Surrogate-model predictions

BAs [F-43m], Cd_B bound to a nearest-neighbour B vacancy with charge +2, zinc-blende
functional: ML-estimated HSE06
migration barrier: 3.55 eV

4H-SiC, Bi substituting C and migrating via a C vacancy in the -2 charge state
functional: ML-estimated r2SCAN
diffusion barrier: 4.18 eV

anatase TiO2, Sb_int [+3]
functional: estimated r2SCAN
migration energy: 1.3 eV

ZnTe, Nb(i), q = +1, zinc-blende
functional: estimated HSE06
migration enthalpy: 1.22 eV